Surrogate-model predictions

Within surrogate r2SCAN+rVV10, TiAl(101) on IrO2(110) (rutile structure) (remark: this method has passed no lab check, and failed one on pairs that react) is found to have a work of separation of 4.64 J/m².

Within surrogate r2SCAN+rVV10, the Pnnm InS(010)/Fm-3m KBr(110) interface is found to have a work of separation of 0.41 J/m².